Estimates for ideal, clean interfaces

{"formula": "KLaO₂(0001)/Cu₂GeS₃(010) interface", "xc": "estimated r²SCAN+rVV10", "work of separation [J/m²]": 0.4}